Output of a DFT surrogate for possibly hypothetical materials

Calculations on a Pt7Cu/AlGaN2(000-1) stack with ML-r2SCAN with HSE06 band edges (remark: this method failed a lab check) yield an n-type barrier height of 2.16 eV.
With ML-r2SCAN with HSE06 band edges, we obtain for a Cr3Si/N-terminated diamond(111) stack (remark: this method failed a lab check) an n-type barrier height of 2.26 eV.